Estimated by a model fitted to DFT

We ran ML-estimated r2SCAN+rVV10 on P63/mmc Ti2GaN(0001) on P4/mmm NbRu(110) and found that its work of separation per unit area is 5.2 J/m^2.
When P-3m1 Ni2In3(10-10) on P-3c1 Mg4Ta2O9(0001) is calculated with ML-estimated r2SCAN+rVV10 (remark: this method failed a lab check: work of separation), the work of separation per unit area is 1.06 J/m^2.
When tetragonal Hf2Ge(211)/monoclinic MgWO4(010) is calculated with ML-estimated r2SCAN+rVV10 (remark: this method failed a lab check: work of separation), the work of separation per unit area is 1.35 J/m^2.
When cubic MgPd(100)/cubic PaN(100) is calculated with ML-estimated r2SCAN+rVV10, the work of separation per unit area is 2.89 J/m^2.
We ran ML-estimated r2SCAN+rVV10 on tetragonal CuAu(110)/tetragonal AlInP2(112) [zincblende (110)] (remark: this method failed a lab check: work of separation) and found that its work of separation per unit area is 1.63 J/m^2.
We ran ML-estimated r2SCAN+rVV10 on tetragonal Y2BiO2(101)/orthorhombic Pd3Te2(110) and found that its work of separation per unit area is 1.55 J/m^2.
When Cmcm TiSi2(010) on Fm-3m Al(111) is calculated with ML-estimated r2SCAN+rVV10, the work of separation per unit area is 2.93 J/m^2.
We ran ML-estimated r2SCAN+rVV10 on I41/a SrMoO4(001) on I-4 Cu2ZnSnS4(100) and found that its work of separation per unit area is 0.44 J/m^2.
We ran ML-estimated r2SCAN+rVV10 on a film of Pb(001) on Al-terminated Ti3AlC2(0001) (remark: this method has passed no lab check, and failed one on pairs that react) and found that its interface separation energy is 1.23 J/m^2.
When P4/mbm Nb3B2(100) on Fm-3m NaBr(110) is calculated with ML-estimated r2SCAN+rVV10 (remark: this method failed a lab check: work of separation), the work of separation per unit area is 0.97 J/m^2.
When hexagonal NbAu2(11-20)/tetragonal SrMoO4(001) is calculated with ML-estimated r2SCAN+rVV10 (remark: this method failed a lab check: work of separation), the work of separation per unit area is 1.08 J/m^2.
We ran ML-estimated r2SCAN+rVV10 on cubic Co2MnSn(111)/hexagonal TaSi2(0001) and found that its work of separation per unit area is 4.69 J/m^2.
We ran ML-estimated r2SCAN+rVV10 on cubic Bi2Ir2O7(100)/W(100) [Im-3m] and found that its work of separation per unit area is 4.58 J/m^2.
When Pm-3m ScPt3(100) on P-3m1 CaZn2As2(10-11) is calculated with ML-estimated r2SCAN+rVV10 (remark: this method failed a lab check: work of separation), the work of separation per unit area is 1.92 J/m^2.
We ran ML-estimated r2SCAN+rVV10 on P63/mmc AlTi4N3(0001) on P-3m1 Pr2O2S(0001) (remark: this method failed a lab check: work of separation) and found that its work of separation per unit area is 2.13 J/m^2.
When cubic TiIr3(100)/cubic BaSnO3(100) is calculated with ML-estimated r2SCAN+rVV10 (remark: this method failed a lab check: work of separation), the work of separation per unit area is 2.74 J/m^2.
We ran ML-estimated r2SCAN+rVV10 on cubic Co(100)/cubic Cu(111) and found that its work of separation per unit area is 3.59 J/m^2.
We ran ML-estimated r2SCAN+rVV10 on cubic Fe(110)/orthorhombic CuSbS2(100) (remark: this method failed a lab check: work of separation) and found that its work of separation per unit area is 2.64 J/m^2.
We ran ML-estimated r2SCAN+rVV10 on tetragonal Sn(101)/hexagonal ZrTe(10-10) and found that its work of separation per unit area is 0.54 J/m^2.
We ran ML-estimated r2SCAN+rVV10 on a film of Sr(111) on BeAl2O4(101) (remark: this method failed a lab check: a work of adhesion's change between two substrates) and found that its interface separation energy is 1.36 J/m^2.
We ran ML-estimated r2SCAN+rVV10 on orthorhombic ScAlO3(100)/monoclinic LiTa3O8(110) and found that its work of separation per unit area is 1.74 J/m^2.
When Pm-3m FeCo(110) on P6/mmm ThNi2(0001) is calculated with ML-estimated r2SCAN+rVV10, the work of separation per unit area is 4.11 J/m^2.
We ran ML-estimated r2SCAN+rVV10 on hexagonal NbN(10-10)/hexagonal Nb2GaC(10-10) and found that its work of separation per unit area is 1.91 J/m^2.
We ran ML-estimated r2SCAN+rVV10 on orthorhombic FeAl6(100)/tetragonal CrO2(110) and found that its work of separation per unit area is 2.83 J/m^2.